Machine-learning estimates, not calculations

Compound  Method  Remark  Work of separation [J/m²]
Im3̄m K(110)/I4₁/a CaWO₄(001)  ML-estimated r2SCAN+rVV10  this method failed a lab check: work of separation  0.5